Rough figures, taken from calculations and perturbed at random.

If approximate r2SCAN is used for vacancy-assisted diffusion of substitutional phosphorus on silicon sites in fluorite-type NiSi$_{2}$, the resulting ΔE$_{m}$ for 3D migration is 1.27 eV.
Question: For Br$_\text{i}$ diffusion in 3C-SiC (1+ charge state) (remark: r2SCAN's barrier changed by -0.31 eV from the smaller supercell to the larger, so it may not be converged in the cell's size; In r2SCAN a form with the displaced host atom further from the guest, or the host further rearranged, lies up to 0.4 eV below the lowest compact form), what is the ΔE$_{m}$ for 3D migration in approximate HSE06? Answer: about 1.18 eV.
Turning to vacancy-assisted diffusion of substitutional carbon on oxygen sites in bixbyite Y$_{2}$O$_{3}$ (neutral charge state), the approximate HSE06 ΔE$_{m}$ for 3D migration amounts to 2.62 eV.
If you need the ΔE$_{m}$ for migration in the (0 0 1) plane for vacancy-assisted diffusion of substitutional nitrogen on oxygen sites in wurtzite BeO (1- charge state) (remark: At the highest saddle the closed shell isn't the lowest electronic state), approximate HSE06 gives about 5.3 eV.
Based on approximate r2SCAN, the ΔE$_{m}$ for migration in the (0 0 1) plane for Au$_\text{i}$ diffusion in bulk 2H-MoS$_{2}$ (1+ charge state) (remark: r2SCAN's barrier changed by -0.11 eV from the smaller supercell to the larger, so it may not be converged in the cell's size) is estimated at 0.22 eV.
The approximate HSE06 data give the barrier to migration in the [0 0 1] direction for Cr$_\text{i}$ diffusion in rutile SnO$_{2}$ (3+ charge state, unpaired electrons: 3) (remark: By the program's test, r2SCAN's top is a crossing of two electronic states, and not a smooth saddle) as about 2.08 eV.
